# Approximate values from a learned model for known or invented materials (not first-principles results)

ML-r2SCAN run on In5SiSb3 (#63) finished: rigidity modulus = 16.3 GPa
ML-r²SCAN+rVV10 with HSE06 band edges run on SnSe2 monolayer in contact with PdTe2 (remark: this method failed a lab check) finished: electron Schottky barrier = 0.17 eV
ML-DD-RSH-CAM run on MnP2 (#96), vacant phosphorus site (remark: further charges may be stable) finished: (−1/0) acceptor level above the valence band = 0.85 eV
ML-r²SCAN+rVV10 run on Fr2AgBiCl6 (#225) finished: effective mass of electrons = 0.39 m_e
ML-r²SCAN+rVV10 run on Te-Se-Si glass (22 at.% Se and 17 at.% Si, balance Te) (remark: a learned potential made the glass) finished: mass per unit volume = 4.74 g/cm³
ML-HSE06+D3 run on BiMgNBr2 (#160) finished: estimated bandgap energy = 2.58 eV
ML-r²SCAN+rVV10 run on PaI4Br (#87) finished: estimated bandgap energy = 1.48 eV
ML-r2SCAN run on Gd7YIn8O24 (#9) finished: K_0 = 162 GPa
ML-HSE06 run on PbO2 (#61), (211) surface plane, from the bulk band edges finished: IP = 8.04 eV
ML-HSE06 + SOC run on AlAs1−xSbx (x = 0.75)–InP1−xSbx (x = 0.3125) heterointerface, strained to InAs (001) (remark: this method failed a lab check) finished: valence band lineup (AlAs0.25Sb0.75 measured from InP0.6875Sb0.3125) = -0.03 eV
ML-r2SCAN run on Ag3Hf on amorphous HfO2 with 2 O/nm² between them (remark: a learned potential made the glass) finished: rigid work of separation = 2.90 J m⁻²
ML-r2SCAN run on InNb5Si6 (#71), (112) surface plane finished: work function φ = 4.31 eV
ML-r²SCAN+rVV10 with HSE06 band edges run on α-Li3N(10-10)/rhombohedral Cs2O(0001) finished: valence band lineup (Li3N measured from Cs2O) = -0.56 eV
ML-DD-RSH-CAM run on Cd2Ge2AsP3 (#5), vacant phosphorus site (remark: further charges may be stable) finished: (0/+1) donor level above the valence band = 0.44 eV
ML-r2SCAN run on AgGaAl2 (P42/mnm) finished: K_0 = 82 GPa
ML-GW (G0W0@HSE06) run on VWO2 (#7) finished: estimated bandgap energy = 0.13 eV
ML-PBEsol run on ScZr11N16 (#8) finished: estimated bandgap energy = 0.00 eV
ML-r²SCAN+rVV10 run on Gd5CoSb2 (#62), (100) surface plane finished: work function φ = 3.26 eV
ML-r²SCAN+rVV10 run on Ti5MnBi3 (#193), (21-30) surface plane finished: work function φ = 4.16 eV
ML-r2SCAN run on Pr2Sn2O7 pyrochlore, neutral vacant oxygen site, O-rich finished: defect formation enthalpy ΔH_f = 4.81 eV
ML-r2SCAN run on La2Pd11Ga3Th4N10 (#139) finished: rigidity modulus = 65 GPa
ML-r2SCAN run on Li4InBO2N2 (#59) finished: estimated bandgap energy = 2.52 eV
ML-HSE06 run on La2O3 (#206), vacant oxygen site (remark: further charges may be stable) finished: (0/+1) donor level above the valence band = 4.19 eV
ML-r²SCAN+rVV10 run on tin magnesium titanium oxide glass (Sn0.4Mg0.34Ti0.26O1.66) (remark: a learned potential made the glass) finished: formation energy E_f = -2.55 eV/atom